Surrogate-model predictions

| Crystal | System | Functional | Binding energy (positive if they attract) (Ba_Ga(0) + F_i(0) → Ba_Ga–F_i(0)) [eV] |
|---|---|---|---|
| hexagonal gallium mononitride | barium–fluorine complex (Ba_Ga–F_i) | estimated HSE06 | 1.59 |